Approximate values from a learned model for known or invented materials (not first-principles results):

At the ML-DFT-r2SCAN level, silver cyanate (Pnnm) shows a universal anisotropic index of 3.
According to ML-r2SCAN+rVV10, Al6Na2KP3S10 (P21/m) (T = 300 K) has a heat-capacity-weighted anharmonic linewidth-to-frequency ratio in percent of 3.4.
According to ML-r2SCAN+rVV10, R-3m Ca2PI(10-14) on Cmcm La3TaO7(001) has a dipole potential step across the interface of 0.6 eV.
According to ML-r2SCAN+rVV10, the tetragonal K2MgH4(001)/orthorhombic HfGeTe4(010) interface has a shortest interatomic distance across the interface of 3.2 Å.
According to ML-r2SCAN+rVV10, La6NiTe5 (C2/m) has a DOS at the Fermi level of 0.44 per eV per atom.
At the ML-r2SCAN with spin–orbit coupling level, C11H9AgClN3S (P-1) shows a r²SCAN energy gap with spin-orbit interaction of 2.6 eV.
At the ML-DFT-HSE06 level, the point defect Fe_Cd in Cd5Te4S (Imm2) (remark: further charges may be stable) shows a trap depth Ec − Et (-/0) of 0.0 eV.
At the ML-r2SCAN shifted to the HSE06 gap level, RhRb2H7 (C2/c) shows an estimated onset energy in excess of the band gap Eg of 0.12 eV.
According to ML-DFT-HSE06, TaSnGeSbO6F2 (P1) has an αe of 21 Å³ per formula unit.
According to ML-DFT-r2SCAN, Co8Ge (R-3) has a bulk modulus of 200 GPa.
At the ML-DFT-r2SCAN level, the neutral point defect Va_Ge in Sr3Ga3Ge2NbO14 (P321) (germanium chemical potential at its upper limit) shows a change in total magnetic moment of 0.0 Bohr magnetons.
According to ML-DFT-r2SCAN, MgAlAg6 (P-6m2) has an estimated energy gap including spin-orbit interaction of 0.0 eV.
According to ML-DFT-r2SCAN, AlH3S2I2 (P213) has a magnitude of the hydrostatic piezoelectric strain constant of 0.7 pC/N.
According to ML-r2SCAN+rVV10, Co9Se8S4 (Pnma) has a LSPR quality factor −ε′/ε″ (λ = 633 nm) of 0.0.
According to ML-DFT-r2SCAN, Ag13Mg14 (Pm-3m) has an absorption cross section per unit volume of a small sphere in water from 700 to 1350 nm of 3.1 μm²/μm³.
At the ML-r2SCAN with spin–orbit coupling level, PdBaO2 (Cmcm) shows a valence-band spin splitting of 0.0 meV.